Estimates, from a fitted model

Columns: ML-estimated Debye temperature [kelvin]; ML-estimated shear modulus μ [gigapascals]; ML-estimated formation enthalpy [eV/atom]; ML-estimated hardness [HV]; ML-estimated Young's modulus [GPa]
LaAuGa₃ | 277, 40.4, -0.65, 306, 107
CaMg(GeO3)2 | 519, 62, -2.60, 729, 154
LaGa₀.₅₈₂Cu₀.₃₈₈Sb₂ | 252, 33.2, -0.82, 290, 85
BaAg₂PbSe₄ | 153, 15.3, -0.74, 116, 39.6
Pb1.47Al0.53Pd (space group I4/mcm) | 177, 24.1, -0.35, 307, 68
NdCo₄P₁₂ | 596, 111, -0.59, 1298, 267
Ti0.3Ta0.7 | 220, 42.8, -0.02, 369, 114
V₀.₈₇CoSb₀.₈₅As₀.₁₅ | 382, 68, -0.28, 659, 173
ScCoAs | 375, 73, -0.97, 862, 189
KCu₂P₂ | 302, 30.3, -0.38, 260, 78
tetragonal Bi₁.₉₆Pb₀.₀₄Pd (space group #139) | 144, 16.7, -0.21, 190, 48.1
AlGaSb₂ | 282, 31.8, -0.25, 418, 77
LuNi₀.₆₈Ge₀.₀₈Si₃.₀₅ | 464, 74, -0.57, 842, 183
ZrIr2In (space group Fm-3m) | 296, 89, -0.73, 731, 232
CrBaS | 249, 26.0, -1.38, 267, 65
K₃PtLi₅ | 173, 4.54, -0.09, 57, 11.0
CeNb2Si2C | 411, 94, -0.71, 892, 238
Nb₅TlSn₂ | 286, 65, -0.17, 581, 177
Ti₂BS | 651, 110, -1.25, 1085, 270
NdSb₃ | 202, 26.9, -0.72, 219, 71
BaCrAs₂Os | 247, 39.7, -0.57, 481, 100
Rh₀.₄₈Os₀.₅₂ | 446, 191, 0.00, 344, 468
VOsGe | 330, 82, -0.29, 693, 216
Mn₃Ga₀.₆Sn₀.₄C | 404, 71, -0.16, 690, 180
Mn₃Si₀.₀₄P₀.₉₆ | 427, 71, -0.45, 711, 179
SrHo₃ | 148, 14.6, 0.00, 57, 35.6
NdGa₈Ni₄ | 353, 61, -0.47, 737, 159
Ce₀.₉₇La₀.₀₃P₅ | 330, 31.0, -0.68, 496, 78
LaAl₂Ir₃ | 350, 89, -0.86, 1097, 227
Zr₄Cr₂O | 302, 58, -0.86, 703, 151
Ta₄ReB₄ | 509, 211, -0.73, 2815, 509
LaAl₀.₂Ni₄.₈ | 371, 60, -0.28, 540, 162